Machine-learning estimates, not calculations

We ran ML-r2SCAN+rVV10 on tetragonal Nb3Si2(110) on rhombohedral MoB2(01-12) and found that its work of separation is 4.1 J/m². When Ir(111) on Ni2Si(210) (Co2Si structure) is calculated with ML-r2SCAN+rVV10 (remark: this method has passed no lab check, and failed one on pairs that react), the work of separation is 4.37 J/m². We ran ML-r2SCAN+rVV10 on orthorhombic PtGe2(110) on trigonal HfTe2(0001) and found that its work of separation is 0.36 J/m². When β′-NbRu(111) on rhombohedral KHoS2(10-14) is calculated with ML-r2SCAN+rVV10 (remark: this method failed a lab check: work of separation), the work of separation is 1.91 J/m². We ran ML-r2SCAN+rVV10 on C2/m CoGe(001) on Pm-3m CsPbCl3(100) (remark: this method failed a lab check: work of separation) and found that its work of separation is 1.33 J/m². When a TiN(001)/CaTiO3(001) stack is calculated with ML-r2SCAN+rVV10 (remark: this method failed a lab check: a work of adhesion's change between two substrates), the work of separation is 1.35 J/m². We ran ML-r2SCAN+rVV10 on hexagonal Mg(0001) on WC-type MoP(0001) and found that its work of separation is 3.36 J/m². We ran ML-r2SCAN+rVV10 on hexagonal ZnS(10-10) on orthorhombic K2Se3(110) and found that its work of separation is 0.4 J/m². We ran ML-r2SCAN+rVV10 on hexagonal CrSb(10-10) on NaCl-type TbTe(100) and found that its work of separation is 1.05 J/m². We ran ML-r2SCAN+rVV10 on cubic HoTl(111) on cubic PdCu3(110) and found that its work of separation is 3.07 J/m². We ran ML-r2SCAN+rVV10 on cubic RhSi(110) on tetragonal CoPt(101) and found that its work of separation is 3.29 J/m². When P63/mmc Os(0001) on Fm-3m Rb2S(111) is calculated with ML-r2SCAN+rVV10 (remark: this method failed a lab check: work of separation), the work of separation is 0.54 J/m².